Estimates, from a fitted model

For each compound: ML-estimated band gap [eV]; ML-estimated Debye temperature [K]
Li₂.₆As₀.₇Se₀.₄, 2.1 418
Ag2SrSiSe4, 1.6 183
Sb4BrCl3O4 (P4/nmm), 3.1 198
MnBa2O4, 1.4 342
ScCuCa0.03O1.94S0.06 (R-3m), 3.8 443
Mg₂SbN₃, 2.8 535
Cs₂SnCl₅Br, 4.2 129
Cr6VSb3O25, 1.7 318
Rb₂Cd₃I₈, 3.2 104
Cd₀.₉₂Mg₀.₀₈SF₀.₀₆, 2.6 220
Co₀.₆₂Ni₀.₃₈GeO₃, 3.2 496
Na₀.₉₇Cs₀.₀₃DyZnS₃, 3.2 266
Ni2PbO2, 1.4 231
Ti₀.₉₄Si₀.₀₆O₂, 3.3 676
Rb₃Fe₂Cl₉, 2.2 180
Sc₂InS₄Cl, 2.2 294
Na₂SmGa₄BiSe₁₀, 1.9 198
Ce₀.₉₁Nd₀.₀₉O₁.₉, 3.2 448
HgH₄N₂, 3.1 212
Te₀.₉₄V₀.₀₆O₂, 2.7 263
LiCaSc₃Se₂O₁₀, 4.9 447
Cs₂SnI₅.₉₃Cl₀.₀₇, 1.3 98.4
Y₀.₀₂Eu₀.₉₈F₂, 3.3 298
BaTe₀.₂S₀.₈, 3.4 218
SbMnS₃ (C2/m), 1.4 240
SrAg2Se2, 1.6 202
RuAs₀.₈P₀.₂S, 1.1 489
Cd₀.₉₈Ag₀.₀₂Te, 1.5 157
Pr₃Re₀.₃Ir₀.₇O₇, 1.0 361
TlCuHgSnS₄ (I4̄), 1.2 198
Sr₂Ni₀.₄₄Zn₀.₅₆TeO₆, 3.9 389
ZnAs2S4, 2.2 215